amorphous Si-Al-Sc-O-N (cation ratio Si:Al:Sc = 77:12:11, N/(N+O) = 0.3) was studied in ML-r2SCAN (remark: a learned potential made the glass), where its estimated gap with tail states equals 3.2 eV.